We used a machine-learned model to estimate what the named method would give for every value below; these are not calculations or measurements. Some random noise has been added.

Note on an interstitial N atom placed at the ZrGe-on-Si(111) interface (remark: an idealized interface): interfacial segregation energy with surrogate r2SCAN is about -1.6 eV.
We consider Mo2C (ζ-Fe2N type) on Si(110) with substitutional Sn at the interface (remark: an idealized interface), for which the surrogate r2SCAN segregation energy (best interface site versus semiconductor bulk, negative values favour pile-up) is -0.1 eV.
Checked the surrogate r2SCAN interface segregation energy (lowest-energy interface site minus semiconductor bulk site) for the W/Ge(001) interface with the Co_i defect (remark: an idealized interface) and got -2.6 eV.
Within the surrogate r2SCAN approximation, the interfacial segregation energy for a single F interstitial placed at the Nb3Ga-on-Si(111) interface (remark: an idealized interface) takes the value -1.9 eV.
Entry for one Ni atom in an interstitial position at the interface between Ta5Si3 (relaxed from COD 1528331) and Si(111) (remark: an idealized interface): surrogate r2SCAN dopant segregation energy = -1.4 eV.
The entry for the Os/Si(110) interface with the H_i defect (remark: an idealized interface) records the surrogate r2SCAN segregation energy (final minus initial energy as the dopant leaves the semiconductor interior for the best interface site) as -1.2 eV.
